ML-r2SCAN+rVV10 gives Br12 Ca2 Gd1 Ge1 Na1 Sn1 [P1̄, triclinic] a μ0M of 0.163 T.